Formula  Space group  Case  Method  Remark  Result
Hf2N2Se  P63/mmc, #194  interstitial N (N(i))  ML-r2SCAN with HSE06 band edges  further charges may be stable  (-1/0) level relative to the valence band maximum 0.46 eV
Pd4PbSn3  P-6m2  (10-16) surface  ML-DFT-r2SCAN  -  WF 4.38 eV
Hg0.25Mg0.75S0.4375Se0.5625/CdS on a (001) AlAs substrate  -  -  ML-HSE06+SOC  this method failed a lab check  ΔEv (Hg0.25Mg0.75S0.4375Se0.5625 relative to CdS) 0.09 eV
ScNi2Ga deposited on AlN(10-10)  -  -  ML-r2SCAN with HSE06 band edges  this method failed a lab check  φBn 2.51 eV